BaBiClO2 in Cmcm, no. 63
functional: ML-r²SCAN
remark: without LO-TO splitting
ω_max(Γ): 556 cm⁻¹